# Learned estimates of DFT results for real and hypothetical materials (not first-principles results)

Calculations on a 4H-SiC channel with an a-Ge$_{0.7}$Zr$_{0.3}$O$_{2}$ dielectric with ML-r²SCAN with hybrid band edges (remark: a learned potential made the glass; this method failed a lab check) yield a CBO (Ge$_{0.7}$Zr$_{0.3}$O$_{2}$ minus 4H-SiC) of 0.41 eV.